Values estimated by a neural network (not calculations).

compound; symmetry; system; method; E_vac − EF [eV]
GaTi2Al5; I4/mmm; (114) surface; ML-DFT (r2SCAN); 4.39